ML-r2SCAN+rVV10 gives amorphous In<sub>0.61</sub>Ge<sub>0.32</sub>Sn<sub>0.07</sub>O<sub>1.695</sub> (remark: a learned potential made the glass) a density of 6.12 g/cm³.
ML-r2SCAN+rVV10 gives amorphous Al<sub>0.42</sub>Bi<sub>0.39</sub>B<sub>0.19</sub>O<sub>1.5</sub> (remark: a learned potential made the glass) a density of 5.80 g/cm³.
ML-r2SCAN+rVV10 predicts that amorphous Mg45As25Se30 (remark: a learned potential made the glass) has a density of 3.70 g/cm³.
ML-r2SCAN+rVV10 predicts that amorphous Si66Sr28Ca6 oxide (remark: a learned potential made the glass) has a density of 3.08 g/cm³.
ML-DFT (r2SCAN) gives amorphous Co<sub>16</sub>Fe<sub>55</sub>Mo<sub>11</sub>Ni<sub>18</sub> (remark: a learned potential made the glass) a density of 8.44 g/cm³.
ML-r2SCAN+rVV10 predicts that amorphous Fe59Al35P6 oxide (remark: a learned potential made the glass) has a density of 4.17 g/cm³.
ML-r2SCAN+rVV10 gives amorphous Ta<sub>0.39</sub>La<sub>0.36</sub>Hf<sub>0.25</sub>O<sub>2.015</sub> (remark: a learned potential made the glass) a density of 7.71 g/cm³.
ML-r2SCAN+rVV10 gives amorphous Mg58Si42 oxide (remark: a learned potential made the glass) a density of 2.83 g/cm³.
ML-r2SCAN+rVV10 predicts that amorphous Si<sub>0.43</sub>Al<sub>0.38</sub>Zr<sub>0.12</sub>Mg<sub>0.07</sub>O<sub>1.74</sub> (remark: a learned potential made the glass) has a density of 3.00 g/cm³.
ML-r2SCAN+rVV10 predicts that amorphous Hf74W20Al6 oxynitride with 50% N (remark: a learned potential made the glass) has a density of 9.27 g/cm³.
ML-r2SCAN+rVV10 gives amorphous Si59Ag18In18W5 oxide (remark: a learned potential made the glass) a density of 4.06 g/cm³.
ML-DFT (r2SCAN) predicts that amorphous Mo<sub>13</sub>Zr<sub>87</sub> (remark: a learned potential made the glass) has a density of 6.87 g/cm³.
ML-r2SCAN+rVV10 predicts that amorphous Si78C22 oxide (remark: a learned potential made the glass) has a density of 2.25 g/cm³.
ML-r2SCAN+rVV10 gives amorphous Al<sub>0.35</sub>Sn<sub>0.31</sub>In<sub>0.19</sub>Ga<sub>0.15</sub>O<sub>1.655</sub> (remark: a learned potential made the glass) a density of 5.47 g/cm³.
ML-r2SCAN+rVV10 gives amorphous Ta<sub>0.8</sub>Nb<sub>0.2</sub>O<sub>2.5</sub> (remark: a learned potential made the glass) a density of 6.77 g/cm³.
ML-r2SCAN+rVV10 gives amorphous Ge<sub>22</sub>Sb<sub>21</sub>Se<sub>57</sub> (remark: a learned potential made the glass) a density of 4.86 g/cm³.